Neural-network predictions for materials that may not exist (not calculations):

Q: What does ML-r2SCAN with HSE06 band edges give for an In-on-S antisite defect in CuInS₂ (#122) (remark: further charges may be stable)?
A: The ε(0/+) − Ev is 1.00 eV.

Task: estimate the ML-HSE06 result for a Se-on-N substitution in MgB₉N (#166) (remark: further charges may be stable).
Answer: ε(0/+) − Ev 2.42 eV

Q: What does ML-r2SCAN with HSE06 band edges give for a Sb-on-Sn substitution in Cu₂MgSnS₄ (#121) (remark: further charges may be stable)?
A: The ε(0/+) − Ev is 0.75 eV.

Task: estimate the ML-HSE06 result for a H interstitial in Ti₂Cu₃Te₆O₁₉ (#15) (remark: further charges may be stable).
Answer: ε(0/+) − Ev 2.42 eV

Task: estimate the ML-r2SCAN with HSE06 band edges result for interstitial Cu in EuTaO4 (P2/c) (remark: further charges may be stable).
Answer: ε(0/+) − Ev 3.26 eV

Q: What does ML-r2SCAN with HSE06 band edges give for a Sn self-interstitial in Sn₃Sb₄ (#227) (remark: further charges may be stable)?
A: The ε(0/+) − Ev is 0.35 eV.

Q: What does ML-HSE06 give for a Mg-on-In substitution in InSb (#216) (remark: further charges may be stable)?
A: The ε(0/+) − Ev is 0.01 eV.

Task: estimate the ML-DD-RSH-CAM result for a Zr-on-Mg substitution in ordered Mg₀.₂₅Zn₀.₇₅O (#31) (remark: further charges may be stable).
Answer: ε(0/+) − Ev 4.65 eV

Q: What does ML-HSE06 give for a S-on-As substitution in tetragonal As₂O₅ (remark: further charges may be stable)?
A: The ε(0/+) − Ev is 3.25 eV.

Task: estimate the ML-HSE06 result for a Li-on-Ca substitution in Ca₅Ga₆O₁₄ (#36) (remark: further charges may be stable).
Answer: ε(0/+) − Ev 0.57 eV

Task: estimate the ML-HSE06 result for a Se-on-P substitution in BaPt₂P₃ (#14) (remark: further charges may be stable).
Answer: ε(0/+) − Ev 0.45 eV

Q: What does ML-r2SCAN with HSE06 band edges give for a missing O atom in ZnGaON (#26) (remark: further charges may be stable)?
A: The ε(0/+) − Ev is 1.17 eV.

Task: estimate the ML-DD-RSH-CAM result for a Sn-on-K antisite defect in K₂SnAs₂ (#72) (remark: further charges may be stable).
Answer: ε(0/+) − Ev 1.30 eV

Q: What does ML-HSE06 give for a vanadium-on-Mg substitution in norsethite BaMg(CO₃)₂ (#167) (remark: further charges may be stable)?
A: The ε(0/+) − Ev is 3.20 eV.

Task: estimate the ML-r2SCAN+rVV10 with HSE06 band edges result for a C-on-Bi substitution in MgHfNi₂Bi₂ (#122) (remark: further charges may be stable).
Answer: ε(0/+) − Ev 0.05 eV

Q: What does ML-r2SCAN with HSE06 band edges give for a H interstitial in Gd₅Y₅Hf₂Si₂B₂O₂₆ (#2) (remark: further charges may be stable)?
A: The ε(0/+) − Ev is 3.98 eV.

Task: estimate the ML-DD-RSH-CAM result for a H interstitial in CdV₂O₆ (#12) (remark: further charges may be stable).
Answer: ε(0/+) − Ev 2.04 eV

Task: estimate the ML-r2SCAN with HSE06 band edges result for a Mg-on-Na substitution in phase III Na₂SO₄ (remark: further charges may be stable).
Answer: ε(0/+) − Ev 6.15 eV

Task: estimate the ML-HSE06 result for F on Se's site in KCu2TaSe4 (Ama2) (remark: further charges may be stable).
Answer: ε(0/+) − Ev 1.56 eV

Q: What does ML-r2SCAN with HSE06 band edges give for P vacancy in IrP2 (Cmce) (remark: further charges may be stable)?
A: The ε(0/+) − Ev is 0.51 eV.

Task: estimate the ML-r2SCAN with HSE06 band edges result for a H interstitial in SiO₂ (#154) (remark: further charges may be stable).
Answer: ε(0/+) − Ev 4.90 eV

Task: estimate the ML-r2SCAN+rVV10 with HSE06 band edges result for Dy vacancy in DyBiTe3 (R3m) (remark: further charges may be stable; 4f levels left out).
Answer: ε(0/+) − Ev 0.07 eV

Task: estimate the ML-r2SCAN with HSE06 band edges result for N vacancy in MgGeN2 (I-42d) (remark: further charges may be stable).
Answer: ε(0/+) − Ev 2.74 eV

Task: estimate the ML-HSE06 result for Al on Be's site in BeSiAs2 (I-42d) (remark: further charges may be stable).
Answer: ε(0/+) − Ev 1.61 eV